Surrogate-model predictions

formula	functional	remark	work of separation [J/m²]
Pt(111)/InP(111)B interface	estimated r2SCAN+rVV10	this method failed a lab check: work of separation	2.93
AuSn(10-11)/Y2Ti2O7(110) interface	estimated r2SCAN+rVV10	this method failed a lab check: work of separation	0.7
R-3m RbTmO2(0001) on R-3m RbTmS2(0001)	estimated r2SCAN+rVV10	-	0.58
Imm2 Cu2SnTe3(010) on Pm-3m FeNi3(111)	estimated r2SCAN+rVV10	-	1.82
PtGe2(010)/CuAlSe2(110) interface	estimated r2SCAN+rVV10	this method failed a lab check: work of separation	1.05
P4/mmm TaRu(110) on P6/mmm FeSn(10-10)	estimated r2SCAN+rVV10	-	3.19
Pm-3m ScRh3(110) on Im-3m K(100)	estimated r2SCAN+rVV10	-	1.36
HfSi(110)/SrNbO3(101) interface	estimated r2SCAN+rVV10	-	1.88